# ML estimates (not calculations)

Calculations on HfGeO4(001) (I41/a) contacted by YSi2(001) (I41/amd) with ML-r2SCAN+rVV10 with HSE06 band edges (remark: this method failed a lab check) yield an electron barrier of 1.3 eV.
With ML-r2SCAN+rVV10, we obtain for amorphous Sb34S53Te13 (remark: a learned potential made the glass) a formation energy of -0.1 eV/atom.